Estimated by a model fitted to DFT

ML-r2SCAN predicts that migration of interstitial arsenic in TiO2 (I41/amd) (anatase, charge +3) has a migration enthalpy of 1.39 eV.

ML-estimated HSE06 gives the Sr_Hf-V_Zr pair in HfZrO4 (Pc) (an ordered alloy) an energy gain upon Sr_Hf(-2) + v_Zr(-4) → Sr_Hf–v_Zr(-6) of -0.68 eV.